Surrogate-model predictions

formula	space group	system	theory	remark	result
bulk 2H-MoS2	-	one Cr atom in an interstitial position and Li on the Mo sublattice on neighbouring sites	ML-HSE06	shallow levels aren't counted	thermodynamic 0/-1 level above the valence band 0.53 eV
monoclinic ZrO2	-	Cl_int in the +3 charge state	ML-predicted r2SCAN	-	migration barrier 2 eV
zinc-blende GaAs	F-43m	C interstitial and Sc occupying one Ga site side by side	ML-HSE06	-	binding energy of the 0 complex 0.39 eV
SiC	P63mc	vacancy-mediated Mg diffusion, 4H, on Si's site, paired with a vacancy of Si, charge 0	ML-predicted r2SCAN	-	migration energy 5.17 eV
β-Ga2O3	C2/m	single F atom replacing O directly beside the Ga interstitial	ML-predicted HSE06	-	fixed-charge binding energy for F_O(+1) + Ga_i(+1) → F_O–Ga_i(+2) -0.11 eV
wurtzite GaN	P63mc	Mg on the Ga sublattice and Nb on the Ga sublattice side by side	estimated HSE06	-	fixed-charge binding energy (q = +1) 1.06 eV
Si2N2O	Cmc21	I on the N sublattice next to F occupying one O site	surrogate HSE06	shallow levels aren't counted	-1/-3 thermodynamic level (from VBM) 6.51 eV
bixbyite In2O3	-	nearest-neighbour pair of a single Sn atom replacing In and an interstitial Fe atom	ML-predicted HSE06	shallow levels aren't counted	location of ε(+3/+2) above the valence band edge 1.55 eV
HfZrO4	Pc	nearest-neighbor pair of P on the Hf site and Mn substituting for Zr, an ordered alloy	estimated HSE06	-	neutral complex dissociation energy 2.97 eV
α-Al2O3	-	Br on O's site next to Sc on Al's site	ML-estimated HSE06	-	charge-conserving binding energy for Br_O(+1) + Sc_Al(0) → Br_O–Sc_Al(+1) 0.27 eV
Ir	Fm-3m	Nb hopping via vacancies, fcc, on Ir's site, paired with a vacancy of Ir	surrogate r2SCAN	-	diffusion barrier 2.47 eV
zinc-blende ZnS	F-43m	Sn substituting for Zn adjacent to a single Y atom replacing Zn	ML-estimated HSE06	shallow levels aren't counted	(+3/+1) level measured from the valence band maximum 1.47 eV